Estimates, from a fitted model

Columns: ML-estimated thermal conductivity k [W/(m K)]; ML-estimated highest zone-center phonon frequency [cm⁻¹]; ML-estimated hardness [GPa]
NiSb3 | 21.3 230 4.2
TlIn2PbSe2I5 | 0.290 200 0.69
Mg2B2Se3O2 | 3.90 1507 3.8
SnHg2Bi2 | 9.9 114 1.0
Zn0.9Sr0.1Te | 2.34 202 1.4
LiMgSn | 25.0 299 2.6
Ag3Al | 134 226 1.8
SmGaO3 | 6.1 684 10
Mg2Si0.17Ge0.83 | 3.97 274 5.2
BeGeAs2 | 37.1 555 9
Sr3Zr2O7 | 2.60 720 7.9
K3InFe3Te6 | 0.97 242 1.3
Ca1.004Mg0.982Fe0.011Mn0.003Pd0.1C1.9O6 [R-3, No. 148] | 5.8 1445 4.4
KEuO2 | 4.19 450 4.1
AgRe(SeO4)2 | 1.15 996 2.8
CeNiBi | 2.34 170 3.6